Approximate values from a learned model for possibly hypothetical materials

- Cu2IrO4 (space group P4122): ML-r²SCAN+U formation energy from the elements -0.79 eV atom⁻¹
- amorphous Si41N41H6O12 at 1.671 g/cm³: ML-DFT (r2SCAN) (remark: a learned potential made the glass) ε(0) 5.09
- junction between β-Al0.75In0.5Ga0.75O3 and β-Al0.5Ga1.5O3, pseudomorphic on β-Al0.75In0.5Ga0.75O3(001): an ML model of a dielectric-dependent hybrid + spin-orbit coupling (remark: this method failed a lab check) barrier height for electrons going from β-Al0.75In0.5Ga0.75O3 to β-Al0.5Ga1.5O3 0.20 eV
- NbReMn2 (space group P4/mmm): ML-DFT (r2SCAN) bulk modulus K 176 GPa
- AgCuCoSiSe4 (space group P21/c, #14), (120) slab: an ML model of the study of adsorption in HSE06+D4 (starting from r²SCAN's structures) HSE06-D4 adsorption energy of CO -0.85 eV
- LaAgTi2O6 (space group R32, #155): ML-DFT (r2SCAN) high-frequency dielectric constant ε_∞ 6.45
- YPd2Au6 (space group C2/m, #12): ML-DFT (r2SCAN) bulk modulus K 142 GPa
- Lu3W/a-HfSiO4: ML-DFT (r2SCAN) (remark: a learned potential made the glass) work of separation W_sep without relaxation 3.06 J m-2
- Sr4HgSn11O16 (space group Pm, #6): ML-r²SCANh formation energy from the elements -1.76 eV atom⁻¹
- junction between Al0.1875Ga0.8125As and In0.875Ga0.125P, pseudomorphic on GaAs(001): ML-HSE06 + spin-orbit coupling (remark: this method failed a lab check) barrier height for holes going from Al0.1875Ga0.8125As to In0.875Ga0.125P 0.23 eV
- C14H9IN4O2 (space group P21, #4), neutral vacancy on the carbon sublattice, C-rich chemical potentials: ML-DFT (r2SCAN) E_form 0.15 eV
- As2S3 (space group P-1), interstitial Cu: ML-hybrid DFT (HSE06) (remark: further charges may be stable) trap level E_t − E_v (+1/0) 1.83 eV
- Sn(100)/corundum-structured In2O3(01−12): ML-r²SCAN+rVV10 with HSE06 band edges n-type Schottky barrier -0.35 eV
- Ba3As2O6 (space group I4/mmm): ML-DFT (r2SCAN) bulk modulus K 69 GPa
- SbO2 (space group P4/ncc, #130), neutral vacancy on the oxygen sublattice, O-rich chemical potentials: ML-r²SCAN+U E_form 2.74 eV
- Na6AlSi3Ni5Pt6 (space group Fm-3m, #225), (100) slab: ML-DFT (r2SCAN) work function φ 2.98 eV
- HfSnI6 (space group P-31c): ML-r²SCAN+rVV10 effective mass of holes 1.53 mₑ
- Ca2Mg(CO3)3 (space group P-3c1, #165): ML-DFT (r2SCAN) high-frequency dielectric constant ε_∞ 2.65
- CaAlIO6 (space group P312): ML-DFT (r2SCAN) conduction-band effective mass 0.68 mₑ
- WP2(010) covered by CoSn2(101): ML-r²SCAN+rVV10 (remark: this method failed a lab check) work of separation (WoS) 1.35 J m-2
- Ga2Sn (space group I4/mmm): ML-DFT (r2SCAN) Drude plasma frequency 9.91 eV
- ZnS (space group P3m1, #156), zinc-site aluminum: ML-r²SCAN with HSE06 band edges (remark: further charges may be stable) trap level E_t − E_v (+1/0) 3.38 eV
- Cs2Ti5O11 (space group C2/m, #12), (20-1) slab: ML-DFT (r2SCAN) F adsorption energy (r2SCAN) 1.08 eV
- BiAlO3 (space group Pmc21, #26): ML-DFT (r2SCAN) ε_s 44.3